{"compound": "Fm-3m TaC (100) on top of Cmc21 Bi2SiO5 (110)", "method": "ML-r²SCAN+rVV10 with HSE06 band edges", "remark": "this method failed a lab check", "electron barrier height [eV]": 0.7}
{"compound": "Pnma Ni2Si (001) on top of Pbcm PbO (100), coincidence cell 2", "method": "ML-r²SCAN+rVV10 with HSE06 band edges", "remark": "this method failed a lab check", "electron barrier height [eV]": 0.7}